Estimated by a model fitted to DFT

Calculations on cubic LaNi2(100) on tetragonal Y2BiO2(101) with ML-predicted r²SCAN+rVV10 yield a work of separation of 2.05 J/m2.
With ML-predicted r²SCAN+rVV10, we obtain for TiSi2(111) [Fddd] on monoclinic Ag2SiS3(001) (remark: this method failed a lab check: work of separation) a work of separation of 0.72 J/m2.
With ML-predicted r²SCAN+rVV10, we obtain for orthorhombic Pd3S(001) on A15 Cr3Si(110) a work of separation of 4.4 J/m2.
With ML-predicted r²SCAN+rVV10, we obtain for perovskite CaSnO3(001) on tetragonal ZnSiAs2(110) a work of separation of 1.44 J/m2.
With ML-predicted r²SCAN+rVV10, we obtain for CsCl-type NdHg(111) on orthorhombic Nb3B4(001) a work of separation of 2.81 J/m2.
Calculations on I4/m Zr5Te4(100) on F-43m BeTe(110) with ML-predicted r²SCAN+rVV10 (remark: this method failed a lab check: work of separation) yield a work of separation of 0.74 J/m2.
Calculations on cubic SnTe(110) on cubic Ge(110) with ML-predicted r²SCAN+rVV10 yield a work of separation of 0.85 J/m2.
Calculations on P3121 GaAsO4(01-12) on I41/a HfGeO4(001) with ML-predicted r²SCAN+rVV10 yield a work of separation of 1.24 J/m2.
Calculations on fcc Rh(110) on cubic Pd16S7(110) with ML-predicted r²SCAN+rVV10 yield a work of separation of 3.69 J/m2.
Calculations on I-4 Ni3P(110) on Pm-3m SrTiO3(100) with ML-predicted r²SCAN+rVV10 (remark: this method failed a lab check: work of separation) yield a work of separation of 1.29 J/m2.
With ML-predicted r²SCAN+rVV10, we obtain for cubic YH2(110) on rutile IrO2(100) a work of separation of 3.42 J/m2.
With ML-predicted r²SCAN+rVV10, we obtain for tetragonal AgYTe2(001) on cubic CaTe(100) a work of separation of 0.33 J/m2.